Neural-network predictions for real and hypothetical materials (not calculations).

Within ML-RPBE, a (001)-oriented surface of La-Ir-Cu compound La2IrCu (P4/mmm) is found to have an adsorption energy of OH by RPBE of -1.51 eV.
Within ML-r2SCAN+rVV10, cubic YZn(111) grown on cubic BP(110) (remark: this method failed a lab check) is found to have a work of separation of 2.54 J/m².
the Zr-Ir-Al compound ZrIrAl5 (P4/mmm) was studied in ML-r2SCAN, where its plasma frequency equals 5.19 eV.
Within ML-r2SCAN, the Ca-Ag-La compound Ca2Ag2La (P4/mbm) is found to have an estimated band gap of 0.00 eV.
β-Al0.75Ga1.25O3/β-AlIn0.5Ga0.5O3 on β-Al0.5Ga1.5O3(−201) was studied in an ML model of a dielectric-dependent hybrid with spin–orbit coupling (remark: this method failed a lab check), where its electron barrier from the first layer into the second equals -0.37 eV.
yttrium silver tin sulfide (YAgSnS4) (Imma) was studied in ML-HSE06, where its electronic permittivity equals 6.54.
Within ML-r2SCAN, LuWO4I (P-1) (at a temperature of 300 K) is found to have an isotopically pure lattice thermal conductivity of 1.61 W/(m K).
Within ML-HSE06, Al2Re2GeSe2O15 (P2) is found to have an electronic permittivity of 3.81.